Estimates, from a fitted model

thallium(III) bromide has an ML-estimated melting point of approximately 451 K.